Rough figures, taken from calculations and perturbed at random

Task: estimate the approximate r2SCAN result for diffusing H interstitials carrying total charge -1 in YOF (rhombohedral).
Answer: long-range migration barrier (in all three dimensions) 1.23 eV

Q: What does approximate r2SCAN give for Sn in interstitial configuration [0] in HfSiO4 in I41/amd (zircon-type) (remark: The lowest form's or the saddle's largest moves, in the smaller cell and then in HSE06, add up to over 0.8 Å, so HSE06's value is less sure)?
A: The activation energy for migration (along [0 0 1]) is 0.38 eV.

Task: estimate the approximate r2SCAN result for Zn_int with charge 0 in Si2N2O in Cmc21 (orthorhombic).
Answer: migration barrier (along [0 0 1]) 0.05 eV

Task: estimate the approximate r2SCAN result for interstitial Mn diffusion in Ga2O3 in C2/m (β-phase, charge +3, unpaired electrons: 4).
Answer: migration energy (along [0 1 0]) 0.52 eV